Estimates, from a fitted model

Each compound, then its ML-estimated lattice thermal conductivity [W/m·K]
Ba3GaSb3 | 0.81
Pt0.0096Eu0.9504Fe4Si11.94 | 6.6
CsMn0.9Co0.1As | 1.63
Cr3In7Te15 | 1.11
AlTiB2 | 43.2
CsNb4S8 | 2.83
LuNiPb | 3.49
Rb7InNi9Te14 | 0.86